Compound; Functional; Remark; Result
KNb0.75Sb0.25O3/Ba0.5Sr0.5TiO3 on PbSnO3(001); an ML model of a dielectric-dependent hybrid+SOC; this method failed a lab check; VBM of KNb0.75Sb0.25O3 relative to Ba0.5Sr0.5TiO3 -0.3 eV
junction between InGaO3 and LaAl0.75Y0.25O3 on PbHfO3(001); an ML model of a dielectric-dependent hybrid+SOC; this method failed a lab check; VBM of InGaO3 relative to LaAl0.75Y0.25O3 0.1 eV
BiInO3/SrZr0.25Ge0.75O3 on SrTiO3(001); an ML model of a dielectric-dependent hybrid+SOC; this method failed a lab check; VBM of BiInO3 relative to SrZr0.25Ge0.75O3 1.0 eV
junction between PbZr0.75Sn0.25O3 and lanthanum scandate on Ba0.5Sr0.5HfO3(001); an ML model of a dielectric-dependent hybrid+SOC; this method failed a lab check; VBM of PbZr0.75Sn0.25O3 relative to LaScO3 0.7 eV
LaScO3/La0.5Y0.5Al0.25Sc0.75O3 on BiAl0.5Lu0.5O3(001); an ML model of a dielectric-dependent hybrid+SOC; this method failed a lab check; VBM of LaScO3 relative to La0.5Y0.5Al0.25Sc0.75O3 0.0 eV
junction between bismuth scandate and Ba0.5Pb0.5ZrO3 on PbHf0.75Ti0.25O3(001); an ML model of a dielectric-dependent hybrid+SOC; this method failed a lab check; VBM of BiScO3 relative to Ba0.5Pb0.5ZrO3 0.1 eV
junction between K0.5Ag0.5NbO3 and LaAl0.75In0.25O3 on LaAl0.75In0.25O3(001); an ML model of a dielectric-dependent hybrid+SOC; this method failed a lab check; VBM of K0.5Ag0.5NbO3 relative to LaAl0.75In0.25O3 0.7 eV
junction between K0.5Ag0.5TaO3 and KTa0.75Nb0.25O3 on LaAl0.75Y0.25O3(001); an ML model of a dielectric-dependent hybrid+SOC; this method failed a lab check; VBM of K0.5Ag0.5TaO3 relative to KTa0.75Nb0.25O3 0.5 eV
junction between BaZr0.5Ti0.5O3 and Ba0.5Pb0.5TiO3 on La0.5Y0.5ScO3(001); an ML model of a dielectric-dependent hybrid+SOC; this method failed a lab check; VBM of BaZr0.5Ti0.5O3 relative to Ba0.5Pb0.5TiO3 -0.9 eV
K0.5Na0.5SbO3/PbZr0.25Ge0.75O3 on SrTiO3(001); an ML model of a dielectric-dependent hybrid+SOC; this method failed a lab check; VBM of K0.5Na0.5SbO3 relative to PbZr0.25Ge0.75O3 -1.5 eV
junction between barium stannate and strontium hafnate on LaSc0.5In0.5O3(001); an ML model of a dielectric-dependent hybrid+SOC; this method failed a lab check; VBM of BaSnO3 relative to SrHfO3 -0.1 eV
β-Al1.25Ga0.75O3/β-Al0.5Ga1.5O3 on β-Al0.25In0.25Ga1.5O3(−201); an ML model of a dielectric-dependent hybrid+SOC; this method failed a lab check; VBM of β-Al1.25Ga0.75O3 relative to β-Al0.5Ga1.5O3 -0.2 eV
junction between lead hafnate and strontium stannate on BiInO3(001); an ML model of a dielectric-dependent hybrid+SOC; this method failed a lab check; VBM of PbHfO3 relative to SrSnO3 1.3 eV
junction between lanthanum scandate and barium stannate on LaInO3(001); an ML model of a dielectric-dependent hybrid+SOC; this method failed a lab check; VBM of LaScO3 relative to BaSnO3 0.5 eV
junction between lead metastannate and SrHf0.25Ti0.75O3 on KTaO3(001); an ML model of a dielectric-dependent hybrid+SOC; this method failed a lab check; VBM of PbSnO3 relative to SrHf0.25Ti0.75O3 0.5 eV
junction between β-Al1.25In0.25Ga0.5O3 and β-Al1.5Ga0.5O3 on β-Ga2O3(010); an ML model of a dielectric-dependent hybrid+SOC; this method failed a lab check; VBM of β-Al1.25In0.25Ga0.5O3 relative to β-Al1.5Ga0.5O3 0.0 eV